Compound & Space group & Method & Predicted VBM–CBM gap [eV] \\
\hline
GaRhSc & P$\bar{6}$2m, No. 189 & ML-r²SCAN & 0.00 \\
Ge2CuH5 & Ama2 & ML-r2SCAN+rVV10 & 1.08 \\
RhAl$_{2}$Se$_{5}$ & R$\bar{3}$m, No. 166 & ML-r2SCAN+rVV10 & 0.00 \\
Ba3PbMo2O9 & Pmm2 & ML-r²SCAN & 0.05 \\